Surrogate-model predictions

At the ML-estimated r2SCAN+rVV10 level, I4/mmm Pa(110) on P-43m Cu3NbSe4(110) (remark: this method failed a lab check: work of separation) shows a work of separation of 2.04 J/m².

According to ML-estimated r2SCAN+rVV10, a film of hexagonal SrPd5(10-10) on ε-GaSe(0001) (remark: this method failed a lab check: work of separation) has a work of separation of 0.96 J/m².

At the ML-estimated r2SCAN+rVV10 level, Pm-3n Nb3Ge(111) on P-3m1 MgCl2(0001) (remark: this method failed a lab check: work of separation) shows a work of separation of 0.46 J/m².

At the ML-estimated r2SCAN+rVV10 level, a film of hexagonal Pt2B(0001) on antifluorite Ir2P(111) shows a work of separation of 3.55 J/m².

According to ML-estimated r2SCAN+rVV10, a film of cubic ScPt(110) on cubic ScAuSn(110) (remark: this method failed a lab check: work of separation) has a work of separation of 2.65 J/m².

At the ML-estimated r2SCAN+rVV10 level, a film of tetragonal SrS2(001) on cubic SrTiO3(100) shows a work of separation of 0.67 J/m².

According to ML-estimated r2SCAN+rVV10, Fm-3m NbC(100) on Fm-3m Ir(111) has a work of separation of 3.83 J/m².

At the ML-estimated r2SCAN+rVV10 level, a film of monoclinic Ni5Ge3(100) on cubic VN(100) shows a work of separation of 2.43 J/m².

At the ML-estimated r2SCAN+rVV10 level, Fd-3m YIr2(110) on F-43m ZrCoBi(110) (remark: this method failed a lab check: work of separation) shows a work of separation of 3.28 J/m².

At the ML-estimated r2SCAN+rVV10 level, a film of cubic Ca3BiN(110) on tetragonal CuInS2(110) shows a work of separation of 1.1 J/m².

At the ML-estimated r2SCAN+rVV10 level, a film of hexagonal Ru(10-10) on hexagonal close-packed Os(0001) shows a work of separation of 6.01 J/m².

According to ML-estimated r2SCAN+rVV10, a film of cubic ScPd3(110) on hexagonal MoN(10-10) has a work of separation of 3.36 J/m².

According to ML-estimated r2SCAN+rVV10, a film of cubic GeTe(110) on monoclinic ZrS3(001) has a work of separation of 0.3 J/m².

According to ML-estimated r2SCAN+rVV10, La(001)/Ni2B(112) (CuAl2 structure) (remark: this method has passed no lab check, and failed one on pairs that react) has a work of separation of 3.76 J/m².

At the ML-estimated r2SCAN+rVV10 level, a film of trigonal MgBr2(0001) on tetragonal CuGaSe2(101) shows a work of separation of 0.15 J/m².

According to ML-estimated r2SCAN+rVV10, a film of cubic MgS(100) on monoclinic ZnV2O6(001) has a work of separation of 0.52 J/m².